Estimates, from a fitted model

Product: Eu1.2Ho1.8IrO7
ML-estimated band gap E_g: 1.78 eV